Estimated by a model fitted to DFT

monoclinic LaTaO4(001) with a rhombohedral BiAlO3(11-20) overlayer by ML-estimated r2SCAN+rVV10 → ideal work of separation 1.89 J/m2
trigonal MgAl2C2(0001) with a NaCl-type InTe(111) overlayer by ML-estimated r2SCAN+rVV10 (remark: this method failed a lab check: work of separation) → ideal work of separation 0.65 J/m2
tetragonal Hf3Te2(001) with a rhombohedral PdCoO2(0001) overlayer by ML-estimated r2SCAN+rVV10 → ideal work of separation 2.19 J/m2
hexagonal Pt2B(0001) with a β-Ta2N(0001) overlayer by ML-estimated r2SCAN+rVV10 → ideal work of separation 6.04 J/m2